# Output of a DFT surrogate for real and hypothetical materials

Within ML-DFT-r2SCAN, Al₅Ta₆Zr₄B₁₀ [P6₃/mmc, no. 194] is found to have a predicted energy band gap of 0.0 eV.
Within ML-DFT-r2SCAN, Nb₂Ba₄O₉ [P1̄, no. 2] is found to have a predicted energy band gap of 3.7 eV.
Na5CrAtH7 [P4/mmm] was studied in ML-DFT-r2SCAN, where its predicted energy band gap equals 2.8 eV.
Within ML-DFT-PBEsol, PtTa₂Te₆ [C2/m, no. 12] is found to have a predicted energy band gap of 0.0 eV.
Within ML-DFT-r2SCAN, NpCe₂O₆ [P2₁/c, no. 14] is found to have a predicted energy band gap of 0.6 eV.
Within ML-DFT-r2SCAN, TiSm₂O₅ [P4/m, no. 83] (remark: 4f levels left out) is found to have a predicted energy band gap of 3.5 eV.
Hf₆MgSc [Amm2, no. 38] was studied in ML-DFT-r2SCAN, where its predicted energy band gap equals 0.0 eV.
U₂PoSe₃Br₄ [P1̄, no. 2] was studied in ML-r²SCAN+rVV10, where its predicted energy band gap equals 0.6 eV.
AuLaBaSeS₂ [Cmcm, no. 63] was studied in ML-r²SCAN+rVV10, where its predicted energy band gap equals 1.9 eV.
Within ML-rev-vdW-DF2, LaS₅ [Cmcm, no. 63] is found to have a predicted energy band gap of 0.0 eV.
SnSrS₃ [P3̄c1, no. 165] was studied in ML-DFT-r2SCAN, where its predicted energy band gap equals 1.4 eV.
Within ML-DFT-r2SCAN, YVB₂O₆ [R3̄, no. 148] is found to have a predicted energy band gap of 0.8 eV.